Surrogate-model predictions

Calculations on Au on Si's site next to Be on Si's site in silicon with surrogate HSE06 yield a binding energy for Au_Si(+1) + Be_Si(-2) → Au_Si–Be_Si(-1) of 1.32 eV.